Approximate values from a learned model for possibly hypothetical materials

Calculations on the (110) surface of Ca3Ti8Co2Bi4S4 (I4/mcm) with ML-RPBE yield an adsorption energy of H by RPBE of -0.75 eV.

Calculations on the Os(0001)/rutile-structured RuO₂(110) interface with ML-r2SCAN+rVV10 (remark: this method failed a lab check) yield a work of separation of 2.51 J/m².

With ML-HSE, we obtain for Mg4(BH4)(BO3)2F (C2/c) a predicted band gap of 6.63 eV.

With ML-r2SCAN with HSE06 band edges, we obtain for the point defect Va_O in lead metatantalate (PbTa₂O₆) (C2/c) (remark: further charges may be stable) a transition level above valence band (+1/0) of 2.96 eV.